formula; space group; system; functional; remark; result
FeV2N3; P-6m2; -; ML-r²SCAN; -; shear elastic modulus 177 GPa
B4C; Cmc21; neutral B vacancy, B-rich; ML-r²SCAN; -; defect formation energy 3.32 eV
NbVSnRu; P4mm; -; ML-r²SCAN; -; ω_p 3.05 eV
4H-SiC(000-1)/Pd interface; -; -; ML-r²SCAN with HSE06 band edges; this method failed a lab check; n-SBH 1.10 eV
In6O11; P-1; -; ML-r²SCAN+U; -; predicted bandgap energy 1.40 eV
AlGaSb2(110)/Pt2Ge interface; -; -; ML-r²SCAN; -; interface energy E_int -0.26 J m⁻²
InTe(110) contact to LiNbO3(11-20); -; -; ML-r²SCAN+rVV10 with HSE06 band edges; this method failed a lab check; n-SBH 0.81 eV
BaLaZr2AsO5; Pnma; -; ML-HSE; -; high-frequency relative permittivity 6.17
Al(111) on LaAlO3(10−10) (rhombohedral perovskite structure); -; -; ML-r²SCAN+rVV10; this method failed a lab check; ideal work of separation 0.99 J m⁻²
SnTaO4; C2/c; Sn interstitial; ML-HSE; further charges may be stable; transition level ε(+1/0) measured from the VBM 2.33 eV
W(110) deposited on V2O5(001); -; -; ML-r²SCAN+rVV10 with HSE06 band edges; -; n-SBH 0.37 eV
Gd2O2(SeO4); C2/c; -; ML-PBE0; -; high-frequency relative permittivity 3.59
Nb6Co5Rh; Immm; -; ML-r²SCAN; -; ω_p 3.93 eV
NbCu2Ga15In2(001) surface; Pm; -; ML-RPBE; -; O adsorption energy (RPBE) 0.32 eV
CsNbO2F2; P3m1; (01-14) surface; ML-r²SCAN; -; ionization energy 6.19 eV
MgPd2As(110) surface; Pnma; -; ML-r²SCAN; -; WF 4.54 eV
V6TiCo; Pm-3; -; ML-r²SCAN; -; enthalpy of formation -0.04 eV atom⁻¹
Tb4Pt3Zn; Pm; neutral Zn vacancy, Zn-rich; ML-r²SCAN; -; defect formation energy 1.14 eV
bcc Cr; -; dilute Sn impurity; ML-r²SCAN; -; dissolution energy from the elemental solute 1.06 eV
a-SiAlTaBOxNy (Si:Al:Ta:B = 60:18:17:5, O:N = 77:23); -; -; ML-r²SCAN with HSE06's shift; "a learned potential made the glass; this method failed a lab check"; predicted optical band gap E_g from the Tauc plot 4.26 eV
CdGeAs2(101) surface; I-42d; from the bulk band edges; ML-r²SCAN; -; ionization energy 4.52 eV
MgTe(10-10)/Th2N2Te(102) stack; -; -; ML-r²SCAN+rVV10; this method failed a lab check; ideal work of separation 0.80 J m⁻²
hexagonal NbN(10-10) contact to CaGeN2(110); -; -; ML-r²SCAN+rVV10 with HSE06 band edges; this method failed a lab check; n-SBH 2.51 eV
MgNiInTaO6(10-11) surface; R3; from the bulk band edges; ML-HSE; -; ionization energy 7.04 eV
Zr3Ti3C5; Cm; -; ML-r²SCAN; -; enthalpy of formation -0.94 eV atom⁻¹
SrAuSn2; Cmcm; -; ML-r²SCAN+rVV10; -; shear elastic modulus 21.1 GPa
LiErMo2O8; P2/c; -; ML-r²SCAN; -; enthalpy of formation -2.62 eV atom⁻¹
La3CuO(170) surface; Cmcm; -; ML-r²SCAN; -; WF 2.70 eV
TiMnCo4(110) surface; F-43m; -; ML-GGA-PBEsol; -; E_surf 2.79 J m⁻²
C10H10F6P2Ti; Ibam; -; ML-r²SCAN+rVV10; -; m_e* 9.5 m0
Sm3Si2V3(111) surface; Cmcm; -; ML-r²SCAN; -; E_surf 1.33 J m⁻²
CdZnTe2; P-4m2; Sb-for-Te substitution; an ML model of the study of a defect (r²SCAN+rVV10, against HSE06's band edges, with one trapped carrier's self-interaction removed); further charges may be stable; E_form (mid-gap Fermi level, growth conditions favoring the defect) 0.48 eV